ML-r²SCAN with HSE06 band edges predicts that a Rh-site vacancy (v_Rh) in RhVO₄ [P-1] (remark: further charges may be stable) has a donor level (+1/0) above Ev of 0.45 eV.